Crystal, Space group, Case, Method, Remark, Result
a-Ge40Se47Ti13, -, -, ML-HSE06, a learned potential made the glass, estimated band gap excluding tail states 1.8 eV
F-43m ErAuSn (110) with a Fm-3m Ir (110) overlayer, -, -, ML-r²SCAN+rVV10 with HSE06 band edges, this method failed a lab check; 4f levels left out, electron injection barrier 0.2 eV
V3SrNi2F9 (vanadium strontium nickel fluoride), P-6m2, -, ML-r²SCAN+U, -, effective hole mass 14 m_0
tripotassium sodium diselenate, P-3m1, -, ML-r²SCAN+rVV10, -, formation energy -1.6 eV per atom
"amorphous HfO2 with a crystalline PtTa overlayer, interfacial oxygen 7 nm⁻²", -, -, ML-r2SCAN, a learned potential made the glass; this method failed a lab check, effective work function (EWF) 4.8 eV
"AlP/AlAs1−xPx (x = 0.125) heterostructure, (001) orientation, at the in-plane lattice constant of GaAs", -, -, ML-HSE06 with spin–orbit coupling, this method failed a lab check, ΔEv (AlP relative to AlAs0.875P0.125) -0.3 eV
PtSn6Sc2Se3S7, P3m1, -, ML-r²SCAN+rVV10, -, effective hole mass 0.5 m_0
single-layer h-BN/Ca2N, -, -, ML-r²SCAN+rVV10 with HSE06 band edges, this method failed a lab check, electron injection barrier 1.9 eV
Cu2CdSnTe4, I-42m, -, ML-r2SCAN, -, estimated band-gap energy 0.1 eV
film of F-43m BAs (110) on P4_2/mnm TiO2 (100), -, -, ML-r²SCAN+rVV10 with HSE06 band edges, -, ΔEv (BAs relative to TiO2) 2.8 eV
Mg-Pt-Cu compound MgPt3Cu2, P6/mmm, (10-10) slab, ML-r2SCAN, -, workfunction 4.4 eV
amorphous Hf0.5Nb0.5O1.93N0.21/4H-SiC insulator-semiconductor interface, -, -, ML-r²SCAN with hybrid band edges, a learned potential made the glass; this method failed a lab check, ΔEc (Hf0.5Nb0.5O1.93N0.21 relative to 4H-SiC) -0.2 eV